Machine-learning estimates, not calculations

When Nb₃Pt (100) deposited on Er (101̄0) is calculated with ML-predicted r2SCAN+rVV10, the separation work is 3.53 J/m^2. We ran ML-predicted r2SCAN+rVV10 on PdSb₂ (110) deposited on Si (111) (remark: this method failed a lab check: work of separation) and found that its separation work is 2.11 J/m^2. We ran ML-predicted r2SCAN+rVV10 on Ru (101̄0) deposited on Ta₅Si₃ (110) and found that its separation work is 5.46 J/m^2. We ran ML-predicted r2SCAN+rVV10 on the Zr-ended orthorhombic perovskite-structured CaZrO₃ (010)/Au (111) interface (remark: this method failed a lab check: a work of adhesion's change between two substrates) and found that its ideal work of separation (W_sep) is 1 J/m^2.